Machine-learning estimates, not calculations

ML-estimated r2SCAN+rVV10 predicts that an Ir (111)/BaHCl (001) stack (remark: this method failed a lab check: work of separation) has a work of separation of 0.73 J/m².
ML-estimated r2SCAN+rVV10 gives a Zr₅Si₃ (0001)/Ni₃Sn₄ (201̄) stack a work of separation of 3.05 J/m².
ML-estimated r2SCAN+rVV10 gives a LaMg (100)/Si (100) stack (remark: this method failed a lab check: work of separation) a work of separation of 3.9 J/m².
ML-estimated r2SCAN+rVV10 gives Mg(0001) on Mg-ended KMgF3(001) (cubic perovskite structure) (remark: this method failed a lab check: a work of adhesion's change between two substrates) a work of separation of 0.35 J/m².
ML-estimated r2SCAN+rVV10 gives a K₃AuO (100)/BiGaO₃ (001) stack a work of separation of 0.79 J/m².
ML-estimated r2SCAN+rVV10 predicts that a rhombohedral MoS₂ (0001)/SrAgP (0001) stack has a work of separation of 0.83 J/m².
ML-estimated r2SCAN+rVV10 gives a TiAl (110)/AgCu₂PS₄ (010) stack (remark: this method failed a lab check: work of separation) a work of separation of 2.15 J/m².
ML-estimated r2SCAN+rVV10 predicts that a ScRh₃ (110)/Nb (110) stack has a work of separation of 5.11 J/m².